compound	symmetry	method	bulk modulus [GPa]
SrY3Sb2As4Pd6	P6/mmm	ML-DFT (r2SCAN)	99